Machine-learning estimates, not calculations

cubic TbHg (100)/tetragonal BaZrN2 (001) junction
functional: ML-r2SCAN+rVV10
remark: this method failed a lab check: work of separation
work of separation per unit area: 1.4 J m⁻²

P213 RhSi(110) on P63/mmc Ti(0001)
functional: ML-r2SCAN+rVV10
work of separation per unit area: 4.23 J m⁻²

Pm-3n V3Sn(100) on P63/mmc Ti3Al(0001)
functional: ML-r2SCAN+rVV10
work of separation per unit area: 3.76 J m⁻²

tetragonal Mo5Si3 (100)/cubic LaPb3 (100) junction
functional: ML-r2SCAN+rVV10
work of separation per unit area: 2.51 J m⁻²

P6/mmm YSi2(10-10) on Cmcm YGe3(010)
functional: ML-r2SCAN+rVV10
work of separation per unit area: 2.26 J m⁻²

Pm-3m LaPd3(111) on Pm-3m TmAu(111)
functional: ML-r2SCAN+rVV10
work of separation per unit area: 2.46 J m⁻²

cubic FeNi3 (100)/cubic C (100) junction
functional: ML-r2SCAN+rVV10
remark: this method failed a lab check: work of separation
work of separation per unit area: 6.97 J m⁻²

Fm-3m Co(111) on Fd-3m Fe3O4(100)
functional: ML-r2SCAN+rVV10
work of separation per unit area: 2.66 J m⁻²

bcc Nb (110)/orthorhombic ZrSi (010) junction
functional: ML-r2SCAN+rVV10
work of separation per unit area: 4.4 J m⁻²

rock-salt ThSe (100)/rhombohedral KSmS2 (0001) junction
functional: ML-r2SCAN+rVV10
remark: this method failed a lab check: work of separation
work of separation per unit area: 0.16 J m⁻²

P6/mmm AlB2(10-11) on F-43m CuI(111)B
functional: ML-r2SCAN+rVV10
remark: this method failed a lab check: work of separation
work of separation per unit area: 0.48 J m⁻²

P63/mmc Nd(0001) on P21/c TlAsS2(001)
functional: ML-r2SCAN+rVV10
remark: this method failed a lab check: work of separation
work of separation per unit area: 2.26 J m⁻²

P4/mmm FePt(101) on P-6m2 InSe(0001)
functional: ML-r2SCAN+rVV10
remark: this method failed a lab check: work of separation
work of separation per unit area: 0.7 J m⁻²

cubic CoSi2 (111)/trigonal MgI2 (0001) junction
functional: ML-r2SCAN+rVV10
remark: this method failed a lab check: work of separation
work of separation per unit area: 0.34 J m⁻²

hexagonal ZrB2 (11-20)/hexagonal LaCu2 (0001) junction
functional: ML-r2SCAN+rVV10
work of separation per unit area: 3.28 J m⁻²

I4/mmm HfH2(101) on I4/mcm Ta2B(211)
functional: ML-r2SCAN+rVV10
work of separation per unit area: 3.22 J m⁻²